crystal  symmetry  case  functional  remark  result
cubic Pa<sub>3</sub>CaBa<sub>4</sub>O<sub>12</sub>  Im-3m, no. 229  -  ML-r²SCAN  -  shear modulus 57 GPa
orthorhombic AlSe<sub>2</sub>H (120)  Pca2<sub>1</sub>, no. 29  from the bulk band edges  ML-r²SCAN  -  ionization energy 6.35 eV
monoclinic Y<sub>7</sub>LaO<sub>12</sub>  C2/c, no. 15  zirconium atom occupying an yttrium lattice site, in the growth limit that most favours this defect  ML-r²SCAN with HSE06 band edges  further charges may be stable  formation energy with Fermi level in mid gap -1.29 eV
ZnCdSe (37.5% Zn)/AlPSb (68.75% Sb) grown on In<sub>0.5625</sub>Al<sub>0.4375</sub>As(110)  -  -  ML-HSE06 + spin-orbit coupling  this method failed a lab check  hole barrier from the first layer into the second -1.09 eV
Cu2MnGeSe4  Pmn21  -  ML-r²SCAN  without LO-TO splitting  highest zone-center phonon 268 cm⁻¹
cubic BaMgTe<sub>2</sub>O<sub>6</sub>  Pa-3, no. 205  -  ML-r²SCAN  -  hole mass 4.3 m_e
amorphous Zn63Hf31Ga6 oxide  -  -  ML-r²SCAN+rVV10  a learned potential made the glass  Young's modulus 107 GPa
triclinic Au<sub>8</sub>CaSb<sub>3</sub>  P1, no. 1  -  ML-r²SCAN  -  shear modulus 15.7 GPa
monoclinic InTaSb<sub>6</sub>O<sub>13</sub>  P2/c, no. 13  indium vacancy (V<sub>In</sub>) diffusion, ion charge: 3, path: the easiest  ML-HSE06 on a learned potential's paths  -  migration barrier 2.03 eV
monoclinic Ti<sub>5</sub>O<sub>2</sub>N  C2/c, no. 15  -  ML-r²SCAN  -  plasma frequency 2.37 eV
monoclinic Bi<sub>5</sub>InCd<sub>2</sub>  C2/m, no. 12  Cd<sub>i</sub> diffusion, path: the easiest  ML-r²SCAN+rVV10 on a learned potential's paths  -  migration barrier 0.21 eV
monoclinic Sn<sub>3</sub>Ba<sub>2</sub>O<sub>8</sub>  C2/m, no. 12  lanthanum atom occupying a barium lattice site  ML-HSE06  further charges may be stable  transition level above valence band (+1/0) 3.88 eV